Estimates for ideal, clean interfaces

| Crystal | Method | Remark | Work of separation [J/m²] |
|---|---|---|---|
| Cmcm FeAl6(001)/P-3m1 MgBr2(0001) interface | surrogate r2SCAN+rVV10 | this method failed a lab check: work of separation | 0.25 |
| Fm-3m ZrB12(110)/P6/mmm TaB2(10-11) interface | surrogate r2SCAN+rVV10 | - | 3.09 |
| P-43m Cu3TaS4(110)/Fm-3m NaI(110) interface | surrogate r2SCAN+rVV10 | - | 0.5 |
| P63/mmc Hf(10-11) on I41/a BaWO4(001) | surrogate r2SCAN+rVV10 | this method failed a lab check: work of separation | 2 |
| Fm-3m InTe(100)/I4/mcm V5Si3(110) interface | surrogate r2SCAN+rVV10 | - | 2.2 |
| P6/mmm SrPd5(0001)/R-3m Ba2PCl(0001) interface | surrogate r2SCAN+rVV10 | this method failed a lab check: work of separation | 0.81 |
| R3m GeTe(11-20)/Fd-3m MgRh2O4(110) interface | surrogate r2SCAN+rVV10 | - | 1.86 |
| P63/mmc Ru(10-10)/Pnma TiB(101) interface | surrogate r2SCAN+rVV10 | - | 5.24 |
| Pnma Ru2Si(100) on F-43m AlP(110) | surrogate r2SCAN+rVV10 | this method failed a lab check: work of separation | 3.27 |
| Cmcm BaPd(010) on Ibam SiS2(010) | surrogate r2SCAN+rVV10 | this method failed a lab check: work of separation | 0.33 |
| Fm-3m Cu(100)/I-42m Cu2HgSiTe4(110) interface | surrogate r2SCAN+rVV10 | this method failed a lab check: work of separation | 1.51 |
| Pbcn W2C(101) on Pnnm CaBr2(100) | surrogate r2SCAN+rVV10 | this method failed a lab check: work of separation | 0.95 |
| P63/mcm Sc5Si3(0001)/P63/mmc Ti(0001) interface | surrogate r2SCAN+rVV10 | - | 3.68 |
| Fm-3m PmPo(100)/P63/mmc LiO(10-10) interface | surrogate r2SCAN+rVV10 | this method failed a lab check: work of separation | 1.79 |
| P-31m Ta2N(10-10)/F-43m BeSe(100) interface | surrogate r2SCAN+rVV10 | this method failed a lab check: work of separation | 2.71 |
| film of Fe(110) on Sr2TiO4(001) | surrogate r2SCAN+rVV10 | this method failed a lab check: a work of adhesion's change between two substrates | 1.12 |